Estimates for ideal, clean interfaces

Pm-3m HoHg(110) on Im-3m Na(111) by ML-estimated r2SCAN+rVV10 -> work of separation 0.94 J/m^2
Fm-3m Au(100) on P6222 NbGe2(0001) by ML-estimated r2SCAN+rVV10 -> work of separation 2.56 J/m^2
P212121 GeF2(101) on Pna21 BeSiN2(010) by ML-estimated r2SCAN+rVV10 -> work of separation 1.35 J/m^2
Pm-3m Ni₃Ge(111) on a P2₁/c Ba₂Bi₂O₅(10-1) substrate by ML-estimated r2SCAN+rVV10 (remark: this method failed a lab check: work of separation) -> work of separation 0.89 J/m^2
Pnma MoGe2(001) on Fd-3m LiGa(100) by ML-estimated r2SCAN+rVV10 -> work of separation 2.47 J/m^2
Im-3m Nb(110) on an I4/mcm Ta₂B(001) substrate by ML-estimated r2SCAN+rVV10 -> work of separation 5.01 J/m^2
Ta(110) on top of rutile-structured RuO₂(101) by ML-estimated r2SCAN+rVV10 (remark: this method has passed no lab check, and failed one on pairs that react) -> work of separation 5.16 J/m^2
P6/mmm NdGa₂(10-11) on a Pbca ZnSb(010) substrate by ML-estimated r2SCAN+rVV10 (remark: this method failed a lab check: work of separation) -> work of separation 1.41 J/m^2
Cmcm TaB(111) on a P6/mmm La₁₀Si₈O₃(10-10) substrate by ML-estimated r2SCAN+rVV10 -> work of separation 2.66 J/m^2
P4/mmm Sr₂Nb₅O₉(001) on a P-3m1 TiSe₂(0001) substrate by ML-estimated r2SCAN+rVV10 -> work of separation 1.39 J/m^2
Im-3m V(100) on a Pm-3n V₃Sn(100) substrate by ML-estimated r2SCAN+rVV10 -> work of separation 4.43 J/m^2
AgMg(110) on C(110) (diamond structure) by ML-estimated r2SCAN+rVV10 (remark: this method failed its lab check) -> work of separation 2.28 J/m^2
Pbam Ru₅Si₃(110) on a Fm-3m CeO₂(110) substrate by ML-estimated r2SCAN+rVV10 (remark: this method failed a lab check: work of separation) -> work of separation 2.6 J/m^2
Im-3m Cr(110) on a F-43m AlSb(110) substrate by ML-estimated r2SCAN+rVV10 (remark: this method failed a lab check: work of separation) -> work of separation 2.22 J/m^2
P6/mmm YSi₂(11-20) on an I-42d CuAlSe₂(110) substrate by ML-estimated r2SCAN+rVV10 (remark: this method failed a lab check: work of separation) -> work of separation 0.61 J/m^2
P63mc BeO(0001)A on R-3m KPrTe2(0001) by ML-estimated r2SCAN+rVV10 -> work of separation 0.54 J/m^2
Pnma Ru2Si(010) on Pm-3m TiIr3(110) by ML-estimated r2SCAN+rVV10 -> work of separation 5.21 J/m^2
Fm-3m Pt(111) on a C2/m Sr₂Ru₃O₁₀(100) substrate by ML-estimated r2SCAN+rVV10 -> work of separation 1.18 J/m^2
W(110) on top of Li-terminated γ-LiAlO2-structured LiAlO₂(101) by ML-estimated r2SCAN+rVV10 (remark: this method failed a lab check: a work of adhesion's change between two substrates) -> work of separation 0.92 J/m^2
Pnma TiSi(210) on Fm-3m LaTe(100) by ML-estimated r2SCAN+rVV10 -> work of separation 1.38 J/m^2
P4mm BaTiO3(210) on Pm-3m BaSnO3(110) by ML-estimated r2SCAN+rVV10 -> work of separation 1.67 J/m^2
Pm-3m VIr3(111) on Pm-3m HfIr3(100) by ML-estimated r2SCAN+rVV10 -> work of separation 5.5 J/m^2
I-42m V3S(110) on P6/mmm TiB2(10-12) by ML-estimated r2SCAN+rVV10 -> work of separation 4.21 J/m^2
I4/mcm CuAl2(110) on I4/mcm CoSn2(100) by ML-estimated r2SCAN+rVV10 -> work of separation 1.77 J/m^2
Cmc21 Sr2Nb2O7(010) on Pm-3m CsPbBr3(100) by ML-estimated r2SCAN+rVV10 -> work of separation 0.48 J/m^2
P2₁3 RhSi(100) on a Fm-3m NiSi₂(111) substrate by ML-estimated r2SCAN+rVV10 -> work of separation 2.35 J/m^2
Fm-3m KI(100) on a P6₃mc CdS(10-10) substrate by ML-estimated r2SCAN+rVV10 -> work of separation 0.3 J/m^2
Y(0001) on MgWO4(−111) (wolframite structure) by ML-estimated r2SCAN+rVV10 (remark: this method failed a lab check: a work of adhesion's change between two substrates) -> work of separation 2.66 J/m^2
Cmcm Hf₃AlN(021) on a P6₃mc ZnO(10-10) substrate by ML-estimated r2SCAN+rVV10 (remark: this method failed a lab check: work of separation) -> work of separation 2.89 J/m^2
I4/mmm TiGa₃(101) on a Fd-3m Bi₂Ru₂O₇(111) substrate by ML-estimated r2SCAN+rVV10 -> work of separation 3.04 J/m^2
R-3m As(0001) on Fddd TiSi2(010) by ML-estimated r2SCAN+rVV10 -> work of separation 0.88 J/m^2
P4₂/mnm TaO₂(100) on a F-43m CdS(111)B substrate by ML-estimated r2SCAN+rVV10 (remark: this method failed a lab check: work of separation) -> work of separation 0.42 J/m^2